* Al₀.₇B₀.₃O₁.₅ gate dielectric on GaN: ML-r²SCAN with hybrid band edges (remark: a learned potential made the glass; this method failed a lab check) conduction band discontinuity (Al₀.₇B₀.₃O₁.₅ relative to GaN) 3.31 eV
* amorphous Ta0.9Ge0.1O2.45 on GaSb: ML-r²SCAN with hybrid band edges (remark: a learned potential made the glass; this method failed a lab check) conduction band discontinuity (Ta₀.₉Ge₀.₁O₂.₄₅ relative to GaSb) 1.32 eV
* SnₓZr₁₋ₓO₂ (x = 0.6) gate dielectric on InGaP₂: ML-r²SCAN with hybrid band edges (remark: a learned potential made the glass; this method failed a lab check) conduction band discontinuity (Sn₀.₆Zr₀.₄O₂ relative to InGaP₂) -0.17 eV
* Ga₂Ge₂O₇ gate dielectric on 4H-SiC: ML-r²SCAN with hybrid band edges (remark: a learned potential made the glass; this method failed a lab check) conduction band discontinuity (Ga₂Ge₂O₇ relative to 4H-SiC) -0.53 eV
* LuPO₄ gate dielectric on GaN: ML-r²SCAN with hybrid band edges (remark: a learned potential made the glass; this method failed a lab check) conduction band discontinuity (LuPO₄ relative to GaN) 3.55 eV
* NbO₂.₁₄N₀.₂₄ gate dielectric on 4H-SiC: ML-r²SCAN with hybrid band edges (remark: a learned potential made the glass; this method failed a lab check) conduction band discontinuity (Nb₁O₂.₁₄N₀.₂₄ relative to 4H-SiC) -0.39 eV
* LuO₀.₉₁N₀.₃₉ gate dielectric on GaN: ML-r²SCAN with hybrid band edges (remark: a learned potential made the glass; this method failed a lab check) conduction band discontinuity (Lu₁O₀.₉₁N₀.₃₉ relative to GaN) 0.80 eV
* Nd₀.₆Ti₀.₄O₁.₇ gate dielectric on 4H-SiC: ML-r²SCAN with hybrid band edges (remark: a learned potential made the glass; this method failed a lab check; 4f levels left out) conduction band discontinuity (Nd₀.₆Ti₀.₄O₁.₇ relative to 4H-SiC) 0.01 eV
* Al₀.₉Sn₀.₁O₀.₉₄N₀.₄ gate dielectric on ML WSe₂: ML-r²SCAN with hybrid band edges (remark: a learned potential made the glass; this method failed a lab check) conduction band discontinuity (Al₀.₉Sn₀.₁O₀.₉₄N₀.₄ relative to WSe₂) 0.36 eV
* ZnₓBa₁₋ₓO (x = 0.6) gate dielectric on GaN: ML-r²SCAN with hybrid band edges (remark: a learned potential made the glass; this method failed a lab check) conduction band discontinuity (Zn₀.₆Ba₀.₄O₁ relative to GaN) 0.39 eV
* Ta₀.₇Zr₀.₃O₂.₃₅ gate dielectric on ML MoTe₂: ML-r²SCAN with hybrid band edges (remark: a learned potential made the glass; this method failed a lab check) conduction band discontinuity (Ta₀.₇Zr₀.₃O₂.₃₅ relative to MoTe₂) 0.66 eV
* Ba₂Nb₂O₇ gate dielectric on ML WSe₂: ML-r²SCAN with hybrid band edges (remark: a learned potential made the glass; this method failed a lab check) conduction band discontinuity (Ba₂Nb₂O₇ relative to WSe₂) 2.13 eV
* La₀.₆Al₀.₄O₀.₉₁N₀.₃₉ gate dielectric on GaN: ML-r²SCAN with hybrid band edges (remark: a learned potential made the glass; this method failed a lab check) conduction band discontinuity (La₀.₆Al₀.₄O₀.₉₁N₀.₃₉ relative to GaN) 1.24 eV
* LuTaO₄ gate dielectric on 4H-SiC: ML-r²SCAN with hybrid band edges (remark: a learned potential made the glass; this method failed a lab check) conduction band discontinuity (LuTaO₄ relative to 4H-SiC) 0.37 eV
* amorphous Nd0.8Al0.2O1.5 on GaN: ML-r²SCAN with hybrid band edges (remark: a learned potential made the glass; this method failed a lab check; 4f levels left out) conduction band discontinuity (Nd₀.₈Al₀.₂O₁.₅ relative to GaN) 1.64 eV
* Ti₀.₈B₀.₂O₁.₉ gate dielectric on 4H-SiC: ML-r²SCAN with hybrid band edges (remark: a learned potential made the glass; this method failed a lab check) conduction band discontinuity (Ti₀.₈B₀.₂O₁.₉ relative to 4H-SiC) -0.21 eV
* Zr₀.₇Nb₀.₃O₁.₈₄N₀.₂ gate dielectric on Si: ML-r²SCAN with hybrid band edges (remark: a learned potential made the glass; this method failed a lab check) conduction band discontinuity (Zr₀.₇Nb₀.₃O₁.₈₄N₀.₂ relative to Si) 0.41 eV
* Ga₀.₆Ti₀.₄O₁.₇ gate dielectric on Ge: ML-r²SCAN with hybrid band edges (remark: a learned potential made the glass; this method failed a lab check) conduction band discontinuity (Ga₀.₆Ti₀.₄O₁.₇ relative to Ge) 1.40 eV
* La₀.₆Hf₀.₄O₁.₄₆N₀.₁₆ gate dielectric on Si: ML-r²SCAN with hybrid band edges (remark: a learned potential made the glass; this method failed a lab check) conduction band discontinuity (La₀.₆Hf₀.₄O₁.₄₆N₀.₁₆ relative to Si) 1.63 eV
* La₀.₅Y₀.₅O₁.₂₉N₀.₁₄ gate dielectric on Si: ML-r²SCAN with hybrid band edges (remark: a learned potential made the glass; this method failed a lab check) conduction band discontinuity (La₀.₅Y₀.₅O₁.₂₉N₀.₁₄ relative to Si) 1.39 eV
* amorphous Ga0.7Al0.3O0.91N0.39 on monolayer MoS2: ML-r²SCAN with hybrid band edges (remark: a learned potential made the glass; this method failed a lab check) conduction band discontinuity (Ga₀.₇Al₀.₃O₀.₉₁N₀.₃₉ relative to MoS₂) 0.66 eV
* amorphous B0.6Ti0.4O1.46N0.16 on InAlAs2: ML-r²SCAN with hybrid band edges (remark: a learned potential made the glass; this method failed a lab check) conduction band discontinuity (B₀.₆Ti₀.₄O₁.₄₆N₀.₁₆ relative to InAlAs₂) 0.99 eV
* Nd₀.₈Y₀.₂O₁.₅ gate dielectric on ML MoS₂: ML-r²SCAN with hybrid band edges (remark: a learned potential made the glass; this method failed a lab check; 4f levels left out) conduction band discontinuity (Nd₀.₈Y₀.₂O₁.₅ relative to MoS₂) 3.48 eV
* amorphous Zr0.6Si0.4O1.71N0.19 on 4H-SiC: ML-r²SCAN with hybrid band edges (remark: a learned potential made the glass; this method failed a lab check) conduction band discontinuity (Zr₀.₆Si₀.₄O₁.₇₁N₀.₁₉ relative to 4H-SiC) 0.89 eV